Estimated by a model fitted to DFT

Crystal  Symmetry  Case  Theory  Result
m-hafnium(IV) oxide  -  copper–tungsten defect pair (Cu$_\text{i}$–W$_\text{Hf}$)  ML-predicted HSE06  binding energy (positive if they attract) (W_Hf(0) + Cu_i(-1) → W_Hf–Cu_i(-1)) 0.8 eV
α-Al2O3  R-3c  Cd on Al's site next to a vacancy of O  surrogate HSE06  binding energy (positive if they attract) (Cd_Al(0) + v_O(+2) → Cd_Al–v_O(+2)) 0.93 eV
aluminium nitride (AlN)  -  tellurium–calcium defect pair (Te$_\text{N}$–Ca$_\text{Al}$)  ML-predicted HSE06  binding energy (positive if they attract) (between neutral defects) 5.05 eV
α-quartz SiO2  P3221  B on Si's site next to Zn on Si's site  estimated HSE06  binding energy (positive if they attract) (B_Si(-1) + Zn_Si(-2) → B_Si–Zn_Si(-3)) -1.76 eV